These calculated values have been blurred a little, so none is exact.

Checked the approximate r²SCAN lowest obtained energy ΔE_min at 4.6 Å defect spacing and charge 0, measured from the closest-pair configuration for the Cl(S)–Ta(W) pair in 2H-tungsten disulphide and got about 0.76 eV.
The E_seg (relative to bulk GaN) that approximate r²SCAN assigns to As_N at the Al₀.₂₅Ga₀.₇₅N/GaN(0001) interface (2.85 × 10¹⁴ atoms per square centimeter) is about 0.03 eV.
Within approximate r2SCAN+rVV10, the unrelaxed interfacial cleavage energy for an Al(111) contact to PtS₂ monolayer comes to about 0.9 J/m2.
With exchange and correlation described by approximate HSE, the (2+/+) double donor level above the valence band for Hf on Al's site next to O on N's site in wurtzite AlN (P63mc) is 3.50 eV.
Based on approximate r2SCAN+rVV10, the unrelaxed interfacial cleavage energy for monolayer HfS2 on TaN(110) is estimated at 1.70 J/m2.
Applied to monolayer HfS2 on NiSi2(111), approximate r2SCAN+rVV10 gives the unrelaxed interfacial cleavage energy as 0.14 J/m2.
In the approximate dielectric-dependent hybrid + SOC description of a SrHfO₃/Ba₀.₅Pb₀.₅SnO₃ heterostructure, strained to Ba₀.₅Pb₀.₅SnO₃ (001) (remark: this method failed a lab check: barrier for electrons), the barrier height for electrons going from SrHfO₃ to Ba₀.₅Pb₀.₅SnO₃ is about -3.1 eV.
Applied to a film of PtAl₂ on AlGaN₂(0001) (remark: this method failed its lab check), approximate r2SCAN with HSE06 band edges gives the electron injection barrier as about 1.69 eV.
Approximate r²SCAN puts the Em along [0 1 0] for interstitial W diffusion in ordered crystalline IGZO (P2/m, q = +4) (remark: In r2SCAN a form with the displaced host atom further from the guest, or the host further rearranged, lies up to 0.8 eV below the lowest compact form) at 0.5 eV.
At the approximate r²SCAN level, the three-dimensional migration energy for interstitial Pt diffusion in diamond-cubic silicon (Fd3̄m, q = 0) is 0.3 eV.
Q: What is the approximate r2SCAN+rVV10 with HSE06 band edges barrier height for holes going from ZrNBr to SnSe₂ for a bilayer with SnSe₂ on top of ZrNBr (remark: this method failed a lab check: barrier for holes)? A: -0.53 eV.
